A fitted model's guesses for known or invented materials (not first-principles results):

Formula  Space group  System  Functional  Surface energy [J/m2]
ZrPt2Zn  P4/mmm  (001) surface  ML-r²SCAN  1.68